Machine-learning estimates, not calculations

compound, space group, case, theory, remark, result
B1 MgO, -, K_Mg-P_Mg pair, estimated HSE06, -, binding energy (attraction positive) for K_Mg(-1) + P_Mg(+1) → K_Mg–P_Mg(0) 0.91 eV
orthorhombic Si2N2O, -, Y on Si's site next to Zr on Si's site, ML-HSE06, -, fixed-charge binding energy (q = 0) 0.44 eV
theta-Al2O3, -, nearest-neighbour configuration of Cu at an interstitial site and interstitial Co, ML-predicted HSE06, -, pair binding energy (Co_i(+2) + Cu_i(+2) → Co_i–Cu_i(+4)) -1.33 eV
4H-SiC, -, Nb on C's site next to interstitial Na, estimated HSE06, shallow levels aren't counted, ε(+2/+1) above the valence band maximum 2.04 eV
monoclinic ZrO2, P21/c, nearest-neighbor pair of Ta on the Zr site and Sr in place of one Zr atom, ML-predicted HSE06, -, energy gain upon Sr_Zr(0) + Ta_Zr(+1) + h⁺ → Sr_Zr–Ta_Zr(+2) 0.38 eV
"In0.5Ga0.5As, with In and Ga in alternate (001) planes (the real alloy is mostly random)", -, complex of substitutional Ga on the As sublattice and a Ni atom at an interstitial site, estimated HSE06, -, binding energy (positive if they attract) (Ga_As(0) + Ni_i(0) → Ga_As–Ni_i(0)) 1.18 eV
wurtzite AlN, P63mc, "interstitial vanadium (V, which isn't a vacancy) next to interstitial vanadium (V, which isn't a vacancy)", ML-predicted DFT-HSE06, shallow levels aren't counted, (0/−) defect level below the bottom of the conduction band 0.28 eV
low quartz (SiO2), -, Lu on the Si sublattice as a nearest neighbour of B at a site normally held by Si, ML-predicted HSE06, -, binding energy for all-neutral constituents 1.71 eV
rutile GeO2, -, P substituting for Ge beside Ga substituting for Ge, ML-predicted HSE06, -, "binding energy, neutral complex from neutral partners 4.06 eV"
2H-WSe2, -, As_W-Si_W pair, surrogate HSE06, -, pair binding energy (As_W(-1) + Si_W(-1) → As_W–Si_W(-2)) -0.25 eV
wurtzite GaN, P63mc, beryllium interstitial paired with interstitial hydrogen, ML-HSE06, -, "binding energy, neutral complex from neutral partners 2.79 eV"
SnO2, -, "Ti(i)(+2), rutile", ML-predicted r2SCAN, -, hopping barrier for long-range diffusion 1.05 eV
silicon, -, nearest-neighbour pair of S at a site normally held by Si and an interstitial Mn atom, ML-estimated HSE06, -, charge-neutral pair binding energy 1.5 eV
monoclinic Ga2O3, -, complex of Si substituting for Ga and the Fe_i defect at nearest-neighbour separation, surrogate HSE06, shallow levels aren't counted, thermodynamic +3/+2 level above the valence band 1.81 eV
monoclinic HfO2, -, complex of the Ta-on-Hf substitution and the Nb-on-Hf substitution at nearest-neighbour separation, surrogate HSE06, shallow levels aren't counted, transition level above valence band (+2/+1) 3.55 eV
tetragonal SrTiO3, -, C on Ti's site next to Mg on Sr's site, ML-predicted HSE06, shallow levels aren't counted, E(+1/0) − E_VBM 0.53 eV